Estimates for ideal, clean interfaces

ML-estimated r2SCAN+rVV10 gives I41md NbP(001) on I41/amd TiO2(112) (remark: this method failed a lab check: work of separation) an interface separation energy of 2.14 J/m².

ML-estimated r2SCAN+rVV10 gives tetragonal AgYTe2(001)/trigonal SiO2(10-11) an interface separation energy of 1.5 J/m².

ML-estimated r2SCAN+rVV10 predicts that cubic GaSb(111)A/tetragonal TlInTe2(100) has an interface separation energy of 0.45 J/m².

ML-estimated r2SCAN+rVV10 predicts that orthorhombic In4Se3(010)/delafossite CuCrO2(1-102) has an interface separation energy of 0.5 J/m².

ML-estimated r2SCAN+rVV10 predicts that B2 ErMg(111)/L12 ScRh3(100) has an interface separation energy of 4.2 J/m².

ML-estimated r2SCAN+rVV10 predicts that Fm-3m NiSi2(111) on P3m1 CuScS2(11-20) (remark: this method failed a lab check: work of separation) has an interface separation energy of 1.07 J/m².

ML-estimated r2SCAN+rVV10 predicts that R-3m As(0001) on P63/mmc LaSeF(0001) (remark: this method failed a lab check: work of separation) has an interface separation energy of 0.34 J/m².

ML-estimated r2SCAN+rVV10 gives a film of Os(0001) on Al-terminated AlB2(0001) (remark: this method has passed no lab check, and failed one on pairs that react) a work of interfacial separation per unit area of 4.27 J/m².